## orthorhombic AlFeSi₂SnH₂O₁₀ (No. 63)
ML-r2SCAN+rVV10 results
hole effective mass: 3.5 m_e

## monoclinic In₂GdO₄ (No. 12), (201̄) surface plane, from the bulk band edges
ML-DFT-HSE06 results
ionization energy: 5.82 eV

## monoclinic Sr₃Ge₆Bi₂PdO₁₉ (No. 14)
ML-DFT-HSE06 results
predicted band gap: 3.60 eV

## tetragonal CuZn₄Mg₃Ca₆Ba₃ (No. 115)
ML-DFT-r2SCAN results
predicted band gap: 0.00 eV

## Zn₃₂.₆In₆Ga₄.₆Sn₂.₈O₅₄ glass
ML-r2SCAN+rVV10 results
remark: a learned potential made the glass
ΔEf: -1.65 eV atom⁻¹

## Si₁₉.₂Al₁₈.₅O₅₄.₉N₇.₅ glass
ML-DFT-r2SCAN results
remark: a learned potential made the glass
predicted gap with tail states: 3.82 eV

## trigonal Cs₃BrF₂ (No. 164)
ML-r2SCAN+rVV10 results
CBM effective mass: 0.43 m_e

## orthorhombic Ga₅Si (No. 64)
ML-DFT-r2SCAN results
compression modulus: 63 GPa

## tetragonal Sr₅Ge₂Sb (No. 140)
ML-DFT-r2SCAN results
E_f: -0.88 eV atom⁻¹

## HfV2O7 (P21)
ML-DFT-r2SCAN results
compression modulus: 39.7 GPa

## hexagonal Rh₆CaSbAs₃ (No. 187), (101̄3) surface plane
ML-RPBE results
E_vac − EF: 4.05 eV

## Nd(CN2)F (Cmcm)
ML-r2SCAN+rVV10 results
remark: 4f levels left out
predicted band gap: 3.06 eV

## monoclinic double perovskite NbHoSr₂O₆
ML-DFT-r2SCAN results
low-frequency dielectric constant: 31.7

## Pd(001) on GeO2(101) (rutile structure)
ML-r2SCAN+rVV10 results
remark: this method failed a lab check
interfacial cleavage energy: 1.61 J m-2

## tetragonal Re₃Bi₂O₁₂ (No. 139)
ML-DFT-r2SCAN results
E_f: -1.57 eV atom⁻¹

## Ti2Pd2Pt (Cmcm)
ML-r2SCAN+rVV10 results
compression modulus: 196 GPa

## rhombohedral IrS₆Br₃ (No. 167), calculated at 300 K
ML-r2SCAN+rVV10 results
lattice contribution to thermal conductivity in the isotopically pure limit: 1.45 W/(m K)

## hexagonal Mo₃Ni₂O₈ (No. 186), (202̄1) surface plane, from the bulk band edges
ML-DFT-r2SCAN results
ionization energy: 6.10 eV

## amorphous Zr65Hf25Nb10 oxynitride with 50% N
ML-DFT-r2SCAN results
remark: a learned potential made the glass
εs: 28.9

## Al₃₀.₁Ca₁₂.₃O₅₇.₅ glass
ML-r2SCAN with HSE06's shift results
remark: a learned potential made the glass; this method failed a lab check
predicted Tauc gap: 5.48 eV

## orthorhombic Si₂H₆S (No. 60)
ML-r2SCAN+rVV10 results
E_f: -0.15 eV atom⁻¹

## Ca4PBr5 (C2/m)
ML-r2SCAN+rVV10 results
predicted band gap: 2.31 eV

## a-Al₂O₃ with a MnLu metal gate
ML-DFT-r2SCAN results
remark: a learned potential made the glass; this method failed a lab check
effective workfunction Φ_eff: 3.39 eV

## LaZn₅(0001)/cubic HfO₂(111) interface
ML-r2SCAN+rVV10 with HSE06 band edges results
remark: this method failed a lab check
Schottky barrier to the conduction band: 1.22 eV

## barium-indium-arsenic glass (36 at.% Ba, 12 at.% In and 52 at.% As)
ML-r2SCAN with HSE06's shift results
remark: a learned potential made the glass; this method failed a lab check
predicted Tauc gap: 1.56 eV

## AgTaO₃–CaTiO₃ heterointerface, (001) orientation, at the in-plane lattice constant of BiScO₃
an ML model of a dielectric-dependent hybrid + spin-orbit coupling results
remark: this method failed a lab check
conduction band step from AgTaO₃ to CaTiO₃: -0.06 eV

## As5Tl2Te2 (P-1)
ML-DFT-r2SCAN results
E_f: -0.07 eV atom⁻¹

## monoclinic HgAg₂SiTe₂S₂ (No. 5)
ML-DFT-r2SCAN results
low-frequency dielectric constant: 15.6

## tetragonal calcium chlorofluoride (No. 129), (001) surface plane
ML-DFT-r2SCAN results
ionization energy: 8.35 eV

## Ta(110) bonded to Ta₂O₅(111)
ML-r2SCAN+rVV10 results
remark: this method failed a lab check
interfacial cleavage energy: 2.36 J m-2

## YbTi8O6 (C2/m), (103) surface
ML-DFT-r2SCAN results
E_vac − EF: 3.34 eV

## TiIr/SiGe(110)
ML-DFT-r2SCAN results
interfacial energy γ: 0.48 J m-2